Note: every value here is a machine-learned estimate of the named method's result; none was calculated or measured. Some random noise has been added.

Within the estimated DFT (r2SCAN) approximation, the segregation energy per atom (most stable interface position minus a position inside the semiconductor) for P on a host lattice site at the magnesium/silicon(111) interface (remark: an idealized interface) takes the value -0.7 eV.
With the estimated DFT (r2SCAN) functional, the segregation energy for the Al0.6Nd0.4O1.5/silicon(100) heterointerface hosting a single Pt interstitial (remark: an idealized interface; a learned potential made the glass) works out to -0.57 eV.
In estimated DFT (r2SCAN), the best-site segregation energy (interface minus semiconductor interior) associated with Be on a host lattice site placed at the Lu5Si3 (relaxed from COD 7222809)-on-germanium(100) interface (remark: an idealized interface) is about -1.3 eV.
In the case of the Au interstitial in the interfacial region of ScRu/silicon(111) (remark: an idealized interface), the interface segregation energy (lowest-energy interface site minus semiconductor bulk site) from estimated DFT (r2SCAN) is -2.75 eV.
We report the estimated DFT (r2SCAN) segregation energy (best interface site versus semiconductor bulk, negative values favour pile-up) for substitutional Sn on the Si site placed at the ZrAg-on-silicon(100) interface (remark: an idealized interface) as -0.7 eV.
For an interface between tin dioxide and silicon(100) containing an interstitial Zr atom (remark: an idealized interface; a learned potential made the glass), estimated DFT (r2SCAN) gives the segregation energy (minimum dopant energy over interface sites minus its energy within the semiconductor) as about -5.2 eV.
We report the estimated DFT (r2SCAN) segregation energy (dopant energy at the best interface site minus that inside the semiconductor) for Sb occupying one Ge site at the buried interface of indium-covered germanium(111) (remark: an idealized interface) as about -1.1 eV.
